- orthorhombic Na8Al8Zn7HgS24 (Pnc2, No. 30): ML-r2SCAN shear modulus G 21 GPa
- α-PbO2-type zinc fluoride, (001) slab, from the bulk band edges: ML-r2SCAN VBM depth below vacuum 8.8 eV
- BaHf2O5 (C2), (001) surface: ML-RPBE adsorption energy of atomic oxygen at the GGA-RPBE level 2.5 eV
- monoclinic SnP2Se3S3 (Cm, No. 8), Sn-site Ho: ML-r2SCAN with HSE06 band edges (remark: further charges may be stable; 4f levels left out) (+/0) donor level above the valence band 0.3 eV
- a-SiO2/(Ce,Zr)O_x/a-HfO2 (Ce:Zr = 75:25 in the interlayer): ML-r2SCAN (remark: a learned potential made the glass; this method failed a lab check; the HfO2 is largely crystalline) ΔV_T -0.44 V
- Y2CuB10 (Pbam): ML-r2SCAN predicted energy band gap 0.0 eV
- tetragonal Rh2ZrAl (I4/mmm, No. 139), (103) slab: an ML model of the study of adsorption in HSE06+D4 (starting from r2SCAN+rVV10's structures) adsorption energy E_ads of CO calculated using HSE06 with the D4 dispersion correction -1.9 eV
- trigonal KSiIO6 (P312, No. 149): ML-r2SCAN+rVV10 m_h* 13 m0
- magnesium in aluminum at 450 K: ML-r2SCAN grain-boundary segregation free energy ΔG_seg -0.3 eV
- tetragonal GdLuMo2W4 (I41md, No. 109), (211) slab: ML-r2SCAN work function φ 3.6 eV
- rhombohedral P2AsSe2 (R-3m, No. 166): ML-r2SCAN+rVV10 formation energy from the elements 0.1 eV per atom
- amorphous Lu86Sr14 oxynitride with 71% N: ML-r2SCAN+rVV10 (remark: a learned potential made the glass) E_form -2.1 eV per atom
- BaHf0.75Ti0.25O3/SrHf0.25Sn0.75O3 on Ca0.5Pb0.5HfO3(001): an ML model of a dielectric-dependent hybrid + spin-orbit coupling (remark: this method failed a lab check) ΔE_v (BaHf0.75Ti0.25O3 relative to SrHf0.25Sn0.75O3) 0.4 eV
- RhIn on AlAs(001): ML-r2SCAN with HSE06 band edges (remark: this method failed a lab check) φ_Bn 1.0 eV
- orthorhombic LiZn2ReN4 (Pmn21, No. 31): ML-r2SCAN m_h* 1.7 m0
- tetragonal Cd4Ga2HfWO12 (P4/m, No. 83), (121) slab: ML-r2SCAN surface energy σ 1.1 J/m^2